Values estimated by a neural network for known or invented materials (not simulated directly).

With ML-r²SCAN, we obtain for IrSnP (No. 14) a shear modulus of 77 GPa. Calculations on Cs2HgO2 (No. 96) with ML-r²SCAN yield a κ_L (avg., isotopically pure, 300 K, r2SCAN-BTE) of 0.92 W m-1 K-1. With ML-r²SCAN, we obtain for the titanium–magnesium anti-site defect pair in MgTi10Fe4N11 (No. 166) (charge: 0) an energy required to interchange two atoms on nearby lattice sites of 0.37 eV. Calculations on FeNi5Pt6 (No. 58) with ML-r²SCAN yield a free-carrier plasma frequency of 5.57 eV. With ML-r2SCAN+rVV10, we obtain for La2CeGe2As4P (No. 70) a predicted E_g of 0.00 eV. Calculations on the ZrRh3/InGaAs2(001) metal-semiconductor junction with ML-r2SCAN with HSE06 band edges (remark: this method failed a lab check) yield an electron Schottky barrier of -0.04 eV. With an ML model of a dielectric-dependent hybrid+SOC, we obtain for the junction between Ca0.5Pb0.5HfO3 and NaSbO3, coherently strained to (001)-oriented KNbO3 (remark: this method failed a lab check) a valence band step from NaSbO3 to Ca0.5Pb0.5HfO3 of 1.60 eV. With ML-HSE, we obtain for YMg3P3 (No. 160) a predicted E_g of 1.49 eV.